ML-HSE predicts that InGaTeSe (No. 188) has a below-gap reflectance of 0.22.
ML-r²SCAN gives Zn$_{2}$PdO$_{4}$ (No. 91) an energy separation between the two highest valence bands of 0.00 eV.
ML-r²SCAN+U gives MoO(SO$_{4}$) (No. 2) a universal anisotropy index A^U of 2.1.
ML-r²SCAN gives CeIrGe (No. 166) an imaginary part of the interband dielectric function at 1 eV of 36.